Values estimated by a neural network for materials that may not exist (not calculations).

ML-r2SCAN+rVV10 run on monoclinic InAlSnO₅ in P2/m finished: hole effective mass mh* = 3.15 mₑ
ML-r2SCAN+rVV10 run on orthorhombic SrLaNaS₃ in Pnma finished: hole effective mass mh* = 1.81 mₑ
ML-r2SCAN+rVV10 run on hexagonal Ba₅InSe₆ in P6₃22 finished: hole effective mass mh* = 5.6 mₑ
ML-r²SCAN run on tetragonal Mg₂RuF₆ in P4₂/mnm finished: hole effective mass mh* = 16.6 mₑ